Calculated results with some random noise added

Formula	Symmetry	Case	Functional	Remark	Result
monoclinic HfO2	P21/c	Sr on Hf's site next to Ta on Hf's site	approximate HSE06 hybrid DFT	-	(-/2-) CTL above the VBM 4.44 eV
alpha-Al2O3	-	(F_O + Zr_Al) complex	approximate HSE06 hybrid DFT	-	(-/2-) CTL above the VBM 7.19 eV
c-BN	-	(Mg_B + Mg_B) complex	approximate HSE06 hybrid DFT	-	(0/-) CTL above the VBM 0.18 eV
hexagonal La2O3	P-3m1	F on O's site next to Sr on La's site	approximate HSE06 hybrid DFT	-	(+/0) CTL above the VBM 0.37 eV
monoclinic Ga2O3	-	(Sn_Ga + Va_Ga) complex	approximate HSE06 hybrid DFT	Sn_Ga–v_Ga can rearrange into a lower defect	(0/2-) CTL above the VBM 1.86 eV
monoclinic ZrO2	P21/c	Nb on Zr's site next to a vacancy of O	approximate HSE06 hybrid DFT	-	(+/0) CTL above the VBM 4.15 eV
quartz (SiO2)	No. 154	(N_O + Li_i) complex	approximate HSE06 hybrid DFT	the host may rearrange around N_O–Li_i(-2); some electrons of N_O–Li_i(-2) may be the host's own	(0/2-) CTL above the VBM 7.52 eV
ordered Hf0.5Zr0.5O2	No. 7	(Ga_Hf + Y_Hf) complex, ordered alloy structure	approximate HSE06 hybrid DFT	the host may rearrange around Ga_Hf–Y_Hf(+1); the host may rearrange around Ga_Hf–Y_Hf(0)	(+/0) CTL above the VBM 1 eV
Si	-	(Ge_Si + Se_Si) complex	approximate HSE06 hybrid DFT	-	(2+/+) CTL above the VBM -0.2 eV